Formula	Symmetry	Functional	Result
CaPoO₃	Pnma	ML-r²SCAN	vibrational contribution to the free energy at 298 K 17 meV atom⁻¹
GaRuBr6	R-3	ML-r2SCAN shifted to the HSE06 gap	predicted absorption onset energy minus bandgap 0.07 eV
YInRh4Al2	P4/mmm	ML-r²SCAN	Debye velocity 3.2 km/s
Ti₂Rh₂Sn	P4/mbm	ML-r²SCAN	ε2 at 2 eV excluding the intraband (Drude) term 28
Y₃O₃Se	R3̄	ML-r2SCAN shifted to the HSE06 gap	direct optical absorption onset E_onset at 10 μm⁻¹ 1.8 eV
CaZn₇SnPd₇F₄₈	P3̄1c	ML-r²SCAN	vibrational contribution to the free energy at 600 K -81 meV atom⁻¹
W3Au3B	Fd-3m	ML-r²SCAN	average interband ε₂ between 800 and 2500 nm 52
Sc₆GaAs₂S₃	C2/m	ML-r²SCAN	ε2 at 3 eV excluding the intraband (Drude) term 9